Machine-learning estimates, not calculations

ML-predicted r2SCAN+rVV10 gives Pmmn Cu3Al(100) on top of Pm-3m TbHg(110) a work of separation of 2.44 J/m².